Compound; Space group; System; Functional; Defect formation enthalpy ΔHf [eV]
KPS2; P21/c; neutral S vacancy, S-rich; ML-r2SCAN meta-GGA; 1.32
PbTiS3; P4mm; neutral Ti vacancy, Ti-rich; ML-r2SCAN meta-GGA; 6.61
NaW4S8; Cm, no. 8; neutral S-site vacancy, S-rich growth conditions; ML-r2SCAN meta-GGA; 2.87
Ag4Be8Si3O16; P-3m1, no. 164; neutral O-site vacancy, O-rich growth conditions; ML-HSE06 hybrid DFT; 4.70
C6H4N4S3; P21/c, no. 14; neutral N-site vacancy, N-rich growth conditions; ML-r2SCAN meta-GGA; 1.12
Ga2AlAsSe3; Cm, no. 8; neutral Al-site vacancy, Al-rich growth conditions; ML-r2SCAN meta-GGA; 3.39
Pd6Ni2Ag; Immm, no. 71; neutral Ag-site vacancy, Ag-rich growth conditions; ML-r2SCAN meta-GGA; 1.13
Zr3Sc4Ge4; Immm, no. 71; neutral Zr-site vacancy, Zr-rich growth conditions; ML-r2SCAN meta-GGA; 2.21